Surrogate-model predictions

| crystal | symmetry | case | functional | remark | result |
|---|---|---|---|---|---|
| monoclinic ZrO2 | - | Cl_i-F_i complex | ML-estimated HSE06 | shallow levels aren't counted | transition level above valence band (+1/0) 1.54 eV |
| anatase TiO2 | - | C on the O site beside B at a Ti site | ML-predicted HSE06 | - | energy lowering upon pairing, B_Ti(-1) + C_O(+6) → B_Ti–C_O(+5) 2.65 eV |
| zinc blende gallium arsenide | - | interstitial chlorine atom next to an interstitial vanadium atom | ML-predicted HSE06 | - | pair binding energy (energy released on pairing) for (Cl(i)–vanadium(i))[2+] from Cl(i)[1+] + vanadium(i)[1+] 0.5 eV |
| wurtzite BeO | - | Ni_i interstitial paired with a nickel interstitial | estimated HSE06 | - | binding energy of the +2 complex -0.57 eV |
| ZnO | P63mc | interstitial H diffusion, wurtzite, charge -1 | estimated r2SCAN | - | migration barrier 1.2 eV |
| ZnTe | - | interstitial As atoms in the +1 charge state, zinc-blende | ML-predicted r2SCAN | - | activation energy for migration 0.49 eV |
| rhombohedral LaAlO3 | - | nitrogen replacing an oxygen atom beside a Cu_La substitution | ML-estimated HSE06 | - | complex binding energy for total charge -1 0.96 eV |
| Y2O3 | Ia-3 | migration of interstitial Mn, bixbyite, charge +1 | ML-r2SCAN | - | migration barrier 0.8 eV |
| rutile GeO2 | - | Ga on the Ge sublattice immediately neighbouring the C_O substitutional defect | estimated HSE06 | - | defect-pair binding energy for C_O(-2) + Ga_Ge(-1) → C_O–Ga_Ge(-3) -1.08 eV |
| hexagonal La2O3 | P-3m1 | O at an interstitial site next to a single Ag atom replacing La | estimated HSE06 | - | binding energy, neutral complex from neutral partners 0.81 eV |
| β-Ga2O3 | C2/m | C_Ga-Ti_Ga complex | surrogate HSE06 | - | binding energy (positive if they attract) (C_Ga(+1) + Ti_Ga(0) → C_Ga–Ti_Ga(+1)) 0.31 eV |
| monoclinic HfO2 | P21/c | complex of a Be interstitial and interstitial O | surrogate HSE06 | - | binding energy (attraction positive) for Be_i(+2) + O_i(0) → Be_i–O_i(+2) 0.2 eV |
| 2H-AlN | - | C on N's site next to Re on Al's site | estimated HSE06 | shallow levels aren't counted | transition level below conduction band (+1/0) 2.53 eV |
| ZrSiO4 | I41/amd | nearest-neighbour pair of Al occupying one Si site and Nb occupying one Si site | surrogate HSE06 | shallow levels aren't counted | transition level above valence band (+1/0) 0.38 eV |
| wurtzite GaN | - | complex of Cl on the N site and substitutional Hf on the Ga sublattice | ML-HSE06 | - | binding energy with pair and constituents neutral 0.17 eV |
| low quartz (SiO2) | - | Sr atom occupying a Si site paired with a Na_i interstitial | ML-estimated HSE06 | - | binding energy (positive if they attract) (Sr_Si(0) + Na_i(+1) → Sr_Si–Na_i(+1)) 1.18 eV |
| C | Fd-3m | Be atom occupying a C site beside substitutional Be on the C sublattice | estimated HSE06 | shallow levels aren't counted | energy of the -2/-3 transition above the valence band top 4.95 eV |
| Sc2O3 | - | Cd(Sc) diffusing via V(Sc) carrying total charge -4, bixbyite | ML-estimated HSE06 | - | kinetic barrier to long-range diffusion 2.41 eV |
| bixbyite In2O3 | - | one Ca atom in place of a host In atom directly beside the Sr_In substitutional defect | ML-estimated HSE06 | - | complex binding energy, Ca_In(0) + Sr_In(-1) → Ca_In–Sr_In(-1) 0.34 eV |
| zinc-blende GaP | - | Cl_i-N_i pair | estimated HSE06 | - | binding energy (positive if they attract) (Cl_i(+1) + N_i(-1) → Cl_i–N_i(0)) 1.59 eV |
| HfZrO4 | Pc | complex of Cu at a site normally held by Hf and La on the Zr sublattice at nearest-neighbour separation, an ordered alloy | ML-estimated HSE06 | - | charge-neutral pair binding energy 1.37 eV |
| InGaZnO4 | P2/m | Li_Ga-Te_O pair, an ordered alloy | estimated HSE06 | shallow levels aren't counted | 0/-1 level, VBM-referenced 2.12 eV |
| zinc-blende CdTe | - | S_i in the -2 charge state | ML-estimated HSE06 | - | rate-limiting migration barrier 1.06 eV |
| alpha-Al2O3 | R-3c | complex of phosphorus in place of one oxygen atom and a Ti_Al substitution | estimated HSE06 | - | binding energy of the +6 complex -1.65 eV |
| Si-I | - | extra, interstitial Cr atom paired with an extra, interstitial Na atom | surrogate HSE06 | - | binding energy with pair and constituents neutral 0.3 eV |
| β-Si3N4 | P63/m | nearest-neighbour pair of a single Zr atom replacing Si and C substituting for Si | surrogate HSE06 | shallow levels aren't counted | transition level below conduction band (-2/-3) 0.85 eV |
| tetragonal SrTiO3 | I4/mcm | Be on Sr's site next to Fe on Ti's site | estimated HSE06 | shallow levels aren't counted | transition level below conduction band (+1/0) 2.49 eV |
| SiC | F-43m | interstitial Fe diffusion, 3C, charge +1 | ML-HSE06 | - | migration enthalpy 2.48 eV |
| cuprite (Cu2O) | - | 1NN complex of B occupying one Cu site with the Ga_O substitutional defect | estimated HSE06 | - | complex binding energy, B_Cu(+1) + Ga_O(-1) → B_Cu–Ga_O(0) 1.86 eV |
| NiSi | Pnma | substitutional Cl on the Si sublattice diffusing with a Si vacancy, orthorhombic | ML-estimated r2SCAN | - | long-range migration barrier 1.58 eV |
| 2H-WS2 | P63/mmc | Be on W's site next to Be on W's site | ML-predicted HSE06 | shallow levels aren't counted | thermodynamic 0/-1 level above the valence band 0.36 eV |
| diamond-cubic Ge | - | first-neighbour pair formed by one Mn atom in an interstitial position and one H atom in an interstitial position | ML-HSE06 | shallow levels aren't counted | E(+1/0) − E_VBM 0.28 eV |